Zr48Ni44Si8 metallic glass (at.%); ML-DFT-r2SCAN (remark: a learned potential made the glass; the modulus is about 15% above a fully relaxed glass's); Young's modulus 96 GPa